Estimates, from a fitted model

Table. ML-estimated static relative permittivity.
La2Ir2RuO9 (No. 12) | 20.6
AlFS | 8.9
Ba5Ta4S15 (No. 164) | 38.3
KLuS2O8 | 7.3
YSr4B3O10 | 10.5
Be0.74Sr0.26O | 8.6
ReAsBr8O | 6.3
SmYO3 | 20.9